Surrogate-model predictions

Q: What does ML-r2SCAN+rVV10 give for Sc2C(01-11)/HfSiO4(101) (remark: this method failed a lab check: work of separation)?
A: The interfacial work of separation is 2.01 J/m².

Task: estimate the ML-r2SCAN+rVV10 result for YSi(010)/GaP(110) (remark: this method failed a lab check: work of separation).
Answer: interfacial work of separation 1.52 J/m²

Task: estimate the ML-r2SCAN+rVV10 result for orthorhombic SrZrO3(001)/Pr2O2Se(01-11).
Answer: interfacial work of separation 1.11 J/m²

Task: estimate the ML-r2SCAN+rVV10 result for TiC(100)/Ta2Se3(10-1).
Answer: interfacial work of separation 0.46 J/m²

Task: estimate the ML-r2SCAN+rVV10 result for Pt(100)/CaF2(110) (remark: this method failed a lab check: work of separation).
Answer: interfacial work of separation 0.56 J/m²

Task: estimate the ML-r2SCAN+rVV10 result for HfH2(101)/La2BiO2(103).
Answer: interfacial work of separation 1.29 J/m²

Task: estimate the ML-r2SCAN+rVV10 result for Ag(111)/InGaAs2(100) [zincblende (110)] (remark: this method failed a lab check: work of separation).
Answer: interfacial work of separation 1.18 J/m²

Task: estimate the ML-r2SCAN+rVV10 result for NdPt2(110)/ZrTe3(10-1).
Answer: interfacial work of separation 1.81 J/m²

Q: What does ML-r2SCAN+rVV10 give for HoRh(110)/As2S3(010) (remark: this method failed a lab check: work of separation)?
A: The interfacial work of separation is 2.18 J/m².

Q: What does ML-r2SCAN+rVV10 give for Al(001) on Hf-ended SrHfO3(010) (orthorhombic perovskite structure) (remark: this method failed a lab check: a work of adhesion's change between two substrates)?
A: The interfacial work of separation is 1.21 J/m².

Task: estimate the ML-r2SCAN+rVV10 result for HfO2(011) [Pbca]/BeSe(110).
Answer: interfacial work of separation 1.67 J/m²

Q: What does ML-r2SCAN+rVV10 give for Co2MnSn(100)/Ir(111)?
A: The interfacial work of separation is 5.01 J/m².

Task: estimate the ML-r2SCAN+rVV10 result for I4/mmm Bi2O2Te(103) on F-43m GaSb(110).
Answer: interfacial work of separation 0.67 J/m²

Q: What does ML-r2SCAN+rVV10 give for YZn(110)/Ni3Sn4(001)?
A: The interfacial work of separation is 2.42 J/m².

Q: What does ML-r2SCAN+rVV10 give for Re(10-11)/Cu3NbSe4(100) (remark: this method failed a lab check: work of separation)?
A: The interfacial work of separation is 2.13 J/m².

Q: What does ML-r2SCAN+rVV10 give for Nb4N5(100)/fcc Co(110)?
A: The interfacial work of separation is 2.84 J/m².

Q: What does ML-r2SCAN+rVV10 give for LiZnP(110)/Sr2Ta2O7(010)?
A: The interfacial work of separation is 1 J/m².

Q: What does ML-r2SCAN+rVV10 give for Pm(0001)/VNi3(112)?
A: The interfacial work of separation is 3.52 J/m².

Q: What does ML-r2SCAN+rVV10 give for Ag3PSe4(010)/trigonal La2O3(0001)?
A: The interfacial work of separation is 0.66 J/m².

Task: estimate the ML-r2SCAN+rVV10 result for Pd2Si(11-21)/Nb2AlC(0001).
Answer: interfacial work of separation 4.27 J/m²

Task: estimate the ML-r2SCAN+rVV10 result for NiB(010)/BaSnO3(100) (remark: this method failed a lab check: work of separation).
Answer: interfacial work of separation 1.95 J/m²

Task: estimate the ML-r2SCAN+rVV10 result for Na(110)/Mo5Si3(110).
Answer: interfacial work of separation 1.55 J/m²

Task: estimate the ML-r2SCAN+rVV10 result for Mo2B(001)/ScS(100).
Answer: interfacial work of separation 2.31 J/m²

Task: estimate the ML-r2SCAN+rVV10 result for bcc W(110)/Ni3Si(110).
Answer: interfacial work of separation 5.09 J/m²